Learned estimates of DFT results for materials that may not exist (not calculations).

| Compound | Space group | Functional | Remark | Result |
|---|---|---|---|---|
| Ba$_5$Ge$_5$PdRh$_6$ | R32 | ML-PBEsol with spin–orbit coupling | - | ρ(300 K) 73 uOhm cm |
| CdZn$_2$P$_2$(10$\bar{1}$1) surface | P$\bar{3}$m1 | an ML model of the study of adsorption in HSE06 (starting from r2SCAN's structures) | - | E$_{ads}$(H) from HSE06 0.55 eV |
| Rh$_5$Te$_8$(0 0 1) surface | C2/m | ML-r2SCAN+rVV10 | - | work function 4.87 eV |
| BaRu3Ge2 | P6/mmm | ML-DFT-r2SCAN | - | predicted E$_g$ 0.00 eV |
| MgZr(1 1 3) surface | Cmmm | ML-r2SCAN+rVV10 | - | work function 3.79 eV |
| Cs$_2$PaF$_7$(2 0 $\bar{1}$) surface | C2/c | ML-DFT-r2SCAN | - | surface formation energy 0.22 J m⁻² |
| orthorhombic Cu$_3$Sn(100)/tetragonal InGaP$_2$(100) [zincblende (110)] | - | ML-r2SCAN+rVV10 with HSE06 band edges | this method failed a lab check | n-type Schottky barrier height 0.80 eV |
| Na2PdSeS | Imm2 | ML-DFT-HSE06 | - | predicted E$_g$ 1.74 eV |
| Mg5NiPd4 | P4/mmm | ML-DFT-r2SCAN | - | plasma frequency 6.14 eV |
| cuprous azide | Pnma | ML-r2SCAN+rVV10 | - | formation energy per atom 0.26 eV/atom |
| Ca$_2$FeWO$_6$ | P2$_1$/c | ML-DFT-HSE06 | - | ε$_{inf}$ 4.64 |
| CuZn$_2$BSe$_4$(1 0 2) surface | I$\bar{4}$2m | ML-DFT-r2SCAN | - | surface formation energy 0.37 J m⁻² |
| NiSiTeO6 | R-3 | ML-DFT-HSE06 | - | predicted E$_g$ 4.72 eV |
| Ra$_8$Bi$_{10}$O$_{27}$ | R$\bar{3}$ | ML-DFT-PBEsol | - | predicted E$_g$ 0.00 eV |
| lithium niobate (11$\bar{2}$0)/magnesium(0001) interface | - | ML-r2SCAN+rVV10 with HSE06 band edges | - | n-type Schottky barrier height 0.47 eV |
| Co$_3$HfGe$_2$(20$\bar{2}$1) surface | P6/mmm | an ML model of the study of adsorption in HSE06 (starting from r2SCAN's structures) | - | HSE06 adsorption energy of OH -1.47 eV |